ML estimates (not first-principles results).

Calculations on a Cr_{Bi} center in BiSb₃O₉ (P2₁/m) with ML-HSE06 (remark: further charges may be stable) yield an acceptor ionization energy (0/1−) of 2.55 eV.

Calculations on a N_{P} center in SrGe₂P₂ (P4₂mc) with ML-r2SCAN with HSE06 band edges (remark: further charges may be stable) yield an acceptor ionization energy (0/1−) of 1.33 eV.

With ML-r2SCAN with HSE06 band edges, we obtain for a N_{Ga} center in Ga₇BN₈ (Cm) (remark: further charges may be stable) an acceptor ionization energy (0/1−) of 2.35 eV.

Calculations on a V_{As} center in BeGeAs₂ (I-42d) with ML-r2SCAN with HSE06 band edges (remark: further charges may be stable) yield an acceptor ionization energy (0/1−) of 0.63 eV.

With ML-r2SCAN with HSE06 band edges, we obtain for a Li_{Zn} center in Cs₂ZnPo₂ (C2) (remark: further charges may be stable) an acceptor ionization energy (0/1−) of 0.51 eV.

With ML-r2SCAN with HSE06 band edges, we obtain for a N_{O} center in Mg₂P₂O₇ (C2/m) (remark: further charges may be stable) an acceptor ionization energy (0/1−) of 2.36 eV.

With ML-r2SCAN with HSE06 band edges, we obtain for a N_{Si} center in chalcopyrite ZnSiN₂ (remark: further charges may be stable) an acceptor ionization energy (0/1−) of 2.97 eV.

Calculations on a Li_{Mg} center in CaTi2O4-type MgAl₂O₄ with ML-DD-RSH-CAM (remark: further charges may be stable) yield an acceptor ionization energy (0/1−) of 2.19 eV.

With ML-DD-RSH-CAM, we obtain for Li on Cd's site in CdZn4Se4S (I-4) (remark: further charges may be stable) an acceptor ionization energy (0/1−) of 0.27 eV.

With ML-HSE06, we obtain for Li on Hg's site in MgHgSi2P4 (I-4) (remark: further charges may be stable) an acceptor ionization energy (0/1−) of 0.06 eV.

With ML-r2SCAN+rVV10 with HSE06 band edges, we obtain for a Mn_{Hf} center in HfSe₂ (P-3m1) (remark: further charges may be stable) an acceptor ionization energy (0/1−) of 0.39 eV.

Calculations on a Co_{Mg} center in Ba₂MgC₆O₆N₆ (R-3) with ML-DD-RSH-CAM (remark: further charges may be stable) yield an acceptor ionization energy (0/1−) of 5.97 eV.

With ML-HSE06, we obtain for a V_{Ag} center in AgAlGeS₄ (I-4) (remark: further charges may be stable) an acceptor ionization energy (0/1−) of 0.37 eV.

Calculations on Mg on Se's site in MgBeSe2 (I-42d) with ML-HSE06 (remark: further charges may be stable) yield an acceptor ionization energy (0/1−) of 3.29 eV.

Calculations on Al on Sn's site in Mg2SnSiAs4 (I-4) with ML-HSE06 (remark: further charges may be stable) yield an acceptor ionization energy (0/1−) of 0.05 eV.

Calculations on Zr on Mo's site in WMoS4 (Cmm2) with ML-r2SCAN+rVV10 with HSE06 band edges (remark: further charges may be stable) yield an acceptor ionization energy (0/1−) of 0.22 eV.

With ML-r2SCAN with HSE06 band edges, we obtain for Mg on In's site in Cu2InAlS4 (I-4) (remark: further charges may be stable) an acceptor ionization energy (0/1−) of 0.16 eV.

With ML-DD-RSH-CAM, we obtain for a Li_{Zn} center in ZnP₂S₆ (C2/c) (remark: further charges may be stable) an acceptor ionization energy (0/1−) of 0.69 eV.

Calculations on a Ge_{P} center in Si₂HgGe₂P₆ (I4₁md) with ML-r2SCAN with HSE06 band edges (remark: further charges may be stable) yield an acceptor ionization energy (0/1−) of 0.42 eV.

With ML-r2SCAN with HSE06 band edges, we obtain for a N_{O} center in Ba₃Sc₄O₉ (R-3m) (remark: further charges may be stable) an acceptor ionization energy (0/1−) of 1.84 eV.

With ML-HSE06, we obtain for an In_{O} center in BaHfSi₃O₉ (P-6c2) (remark: further charges may be stable) an acceptor ionization energy (0/1−) of 4.71 eV.

With ML-HSE06, we obtain for an As_{P} center in Sr₃P₄ (Fdd2) (remark: further charges may be stable) an acceptor ionization energy (0/1−) of 1.50 eV.

With ML-HSE06, we obtain for a Nᵢ center in Ca₃B₂N₄ (Pnnm) (remark: further charges may be stable) an acceptor ionization energy (0/1−) of 1.77 eV.

With ML-r2SCAN with HSE06 band edges, we obtain for a Ta_{Al} center in GaAlP₂ (P-4m2) (remark: further charges may be stable) an acceptor ionization energy (0/1−) of 2.10 eV.

With ML-r2SCAN+rVV10 with HSE06 band edges, we obtain for Al on O's site in PdSe2O5 (C2/c) (remark: further charges may be stable) an acceptor ionization energy (0/1−) of 1.89 eV.

With ML-HSE06, we obtain for a Cl_{O} center in Au₂(Ta₂O₅)(TaO₃)₂ (C2/c) (remark: further charges may be stable) an acceptor ionization energy (0/1−) of 2.34 eV.

With ML-r2SCAN with HSE06 band edges, we obtain for Ni on Zr's site in ZrO2 (P21/c) (remark: further charges may be stable) an acceptor ionization energy (0/1−) of 1.40 eV.

With ML-r2SCAN+rVV10 with HSE06 band edges, we obtain for a V_{O} center in SiO₂ (I-42d) (remark: further charges may be stable) an acceptor ionization energy (0/1−) of 7.26 eV.

Calculations on a K_{Ba} center in Ba₂In₂O₅ (Ima2) with ML-DD-RSH-CAM (remark: further charges may be stable) yield an acceptor ionization energy (0/1−) of 0.89 eV.

Calculations on a N_{F} center in C₁₅H₁₃F (Cc) with ML-DD-RSH-CAM (remark: further charges may be stable) yield an acceptor ionization energy (0/1−) of 3.72 eV.

Calculations on Be on B's site in B2AlN3 (Imm2) with ML-r2SCAN with HSE06 band edges (remark: further charges may be stable) yield an acceptor ionization energy (0/1−) of 0.65 eV.

Calculations on an Au_{Mg} center in MgCd₃Te₄ (P-43m) with ML-HSE06 (remark: further charges may be stable) yield an acceptor ionization energy (0/1−) of 0.62 eV.